ML-r2SCAN+D4 gives Sc3O (C2/m) a net magnetic moment μ of 0.00 μB per atom. ML-r²SCAN predicts that CoNiCuIn (F-43m) has an intensity reflection coefficient at 550 nm of 58 %. ML-r²SCAN gives Bi2Cu5Au (I4/mmm) an elastic constant C12 of 69 GPa. ML-r2SCAN shifted to the HSE06 gap gives K2BaNa2SrH8 (I-42d) a birefringence Δn at long wavelengths of 0.007. ML-r²SCAN predicts that Nb2Co2BiSb (I-42d) has a largest phonon band gap of 8 1/cm. ML-r²SCAN gives Rh3GeBi2 (Cmc21) a light transmittance τ_v of a 10 nm layer of 23 %. ML-r²SCAN predicts that Y2CoAl3 (P63/mmc) has a magnitude of the spin polarization at the Fermi level of 0 %. ML-r²SCAN predicts that Y2In5 (Ibam) has a cohesive energy of 3.3 eV atom⁻¹. ML-r2SCAN+U and HSE06 predicts that ZnMnHfO4 (P4122) has a largest electromechanical coupling k_t² of 0.1 %. ML-r2SCAN shifted to the HSE06 gap predicts that PdBe(SO4)2 (C2/m) has a direct contribution to the absorption coefficient at 589 nm of 0 per μm. ML-r²SCAN predicts that Co2YTiO6 (Pc) has a bulk modulus divided by modulus of rigidity of 2.3. ML-r²SCAN predicts that PbCu16Zn8Ge7S32 (P-4) (calculated at 300 K) has a κ_L at 100 nm grain size of 2.0 W m⁻¹ K⁻¹.